Values estimated by a neural network for known or invented materials (not calculations):

With ML-r²SCAN+rVV10, we obtain for amorphous Ti42Te58 (remark: a learned potential made the glass) a Young's modulus (Y) of 42.9 GPa.
Calculations on SrCa₃ (P6₃/mmc, no. 194) with ML-DFT-HSE06 yield an estimated bandgap of 0.00 eV.
Calculations on amorphous Ga₀.₈Ti₀.₂OxNy (N/(N+O) = 0.05) with ML-r²SCAN+rVV10 (remark: a learned potential made the glass) yield a dens. of 4.92 g cm⁻³.
With ML-r²SCAN+rVV10, we obtain for Rb₂Mo₄O₁₃ (P-1, no. 2) an elastic shear modulus of 14.6 GPa.
Calculations on BaHfTeS₂ (Pnma, no. 62) with ML-r²SCAN+rVV10 yield an estimated bandgap of 0.69 eV.
With ML-DFT-HSE06, we obtain for strontium tetraborate (SrB₄O₇) (C2/c, no. 15) an electronic dielectric constant of 2.82.
Calculations on Si on Ga's site in GaAlAs2 (R3m) with ML-r²SCAN+rVV10 with HSE06 band edges (remark: further charges may be stable) yield a transition level ε(+/0) measured from the VBM of 1.72 eV.
Calculations on a film of ScAu on BeTe(001) with ML-r²SCAN with HSE06 band edges (remark: this method failed a lab check) yield an n-SBH of 1.36 eV.
Calculations on a ScAl₃(110) [Pm-3m]/YScO₃(100) [Pnma] Schottky contact with ML-r²SCAN+rVV10 with HSE06 band edges (remark: this method failed a lab check) yield an n-SBH of 2.14 eV.
Calculations on NaSr₂YZr₄O₁₂ (P2/c, no. 13) with ML-DFT-HSE06 yield an estimated bandgap of 5.39 eV.
Calculations on the SrSnO₃/LaScO₃ heterojunction grown on NdScO₃(001) with an ML model of a dielectric-dependent hybrid+SOC (remark: this method failed a lab check) yield a CBO (LaScO₃ relative to SrSnO₃) of 2.49 eV.
Calculations on Ca2BiVO6 (P21) with ML-r²SCAN+U yield an estimated bandgap of 3.16 eV.